Machine-learning estimates, not calculations

Task: estimate the ML-r2SCAN+rVV10 result for Fm-3m ZrC(100) on Fm-3m Ir(100).
Answer: work of separation W_sep 3.99 J m-2

Q: What does ML-r2SCAN+rVV10 give for HfW2(111) on HoMg(100)?
A: The work of separation W_sep is 3.74 J m-2.

Task: estimate the ML-r2SCAN+rVV10 result for MgS(100) on MgTe2O5(001).
Answer: work of separation W_sep 0.25 J m-2

Q: What does ML-r2SCAN+rVV10 give for ZrSe3(001) on t-ZrO2(100)?
A: The work of separation W_sep is 0.62 J m-2.

Task: estimate the ML-r2SCAN+rVV10 result for ZrN(100) on HoN(100) (remark: this method failed a lab check: work of separation).
Answer: work of separation W_sep 1.48 J m-2

Q: What does ML-r2SCAN+rVV10 give for YPd3(100) on Pb2ZrTiO6(110) [perovskite (100)] (remark: this method failed a lab check: work of separation)?
A: The work of separation W_sep is 2.6 J m-2.

Task: estimate the ML-r2SCAN+rVV10 result for Ta5Si3(101) on rhombohedral Ga2O3(01-12) (remark: this method failed a lab check: work of separation).
Answer: work of separation W_sep 2.65 J m-2

Q: What does ML-r2SCAN+rVV10 give for YMg(111) on Nb2GaC(0001)?
A: The work of separation W_sep is 2.94 J m-2.

Q: What does ML-r2SCAN+rVV10 give for Cu(111) on rhombohedral Al2O3(11-23) (remark: this method failed a lab check: work of separation)?
A: The work of separation W_sep is 1.42 J m-2.

Q: What does ML-r2SCAN+rVV10 give for Y5Ge3(0001) on AlSb(111)A (remark: this method failed a lab check: work of separation)?
A: The work of separation W_sep is 2.14 J m-2.

Q: What does ML-r2SCAN+rVV10 give for TiRe(100) on LaBi(100)?
A: The work of separation W_sep is 2.32 J m-2.

Q: What does ML-r2SCAN+rVV10 give for TmAu(100) on TiO2(112) (I41/amd) (remark: this method failed a lab check: work of separation)?
A: The work of separation W_sep is 2.45 J m-2.

Task: estimate the ML-r2SCAN+rVV10 result for BaAg5(10-10) on HfGe2(001).
Answer: work of separation W_sep 1.6 J m-2

Task: estimate the ML-r2SCAN+rVV10 result for YZn(110) on LaCuOS(102) (remark: this method failed a lab check: work of separation).
Answer: work of separation W_sep 1.57 J m-2

Task: estimate the ML-r2SCAN+rVV10 result for Imm2 Cu2SnTe3(010) on P42/mnm CoGa3(001).
Answer: work of separation W_sep 1.49 J m-2

Q: What does ML-r2SCAN+rVV10 give for Im-3m Mo(110) on Fm-3m CaF2(111) (remark: this method failed a lab check: work of separation)?
A: The work of separation W_sep is 0.54 J m-2.